Approximate values from a learned model for possibly hypothetical materials (not first-principles results)

Calculations on the gallium–strontium anti-site defect pair in LaSrGaN (#129) (charge: 0) with ML-r2SCAN yield a formation energy of a pair of neighbouring anti-site defects of 3.39 eV. With ML-HSEsol, we obtain for ordered Na<sub>1.5</sub>Li<sub>1.5</sub>As (#64) an ε(0) of 14.4. With ML-r2SCAN+rVV10 with HSE06 band edges, we obtain for Mn incorporated on the Al sublattice in SnAl<sub>2</sub>Te<sub>4</sub> (#125) (remark: further charges may be stable) an E(0/−) - E<sub>VBM</sub> of 0.18 eV. With ML-r2SCAN with HSE06's shift, we obtain for amorphous Zr59Bi38Ge3 oxide (remark: a learned potential made the glass; this method failed a lab check) an estimated Tauc-plot optical bandgap of 3.79 eV.